Rough figures, taken from calculations and perturbed at random

Task: estimate the approximate HSE06 result for tantalum in place of one hafnium atom beside aluminum at a hafnium site in monoclinic HfO2 (remark: the host may rearrange around Al_Hf–Ta_Hf(+2); the host may rearrange around Al_Hf(+1)).
Answer: association energy for Al_Hf(+1) + Ta_Hf(+1) → Al_Hf–Ta_Hf(+2) -0.25 eV

Q: What does approximate HSE06 give for a complex of substitutional La on the Al sublattice and Zn in place of one Al atom in α-Al2O3 (remark: the host may rearrange around La_Al–Zn_Al(+2))?
A: The defect-pair binding energy for La_Al(+1) + Zn_Al(+1) → La_Al–Zn_Al(+2) is 0.66 eV.

Task: estimate the approximate HSE06 result for the nearest-neighbour configuration of W on the Mo sublattice and one P atom in place of a host S atom in bulk 2H-MoS2.
Answer: binding energy (Fermi level at mid-gap) -0.06 eV

Task: estimate the approximate HSE06 result for a single Li atom replacing Ga as a nearest neighbour of the Cd-on-Ga substitution in wurtzite GaN (remark: the host may rearrange around Cd_Ga–Li_Ga(0)).
Answer: neutral binding energy 1.52 eV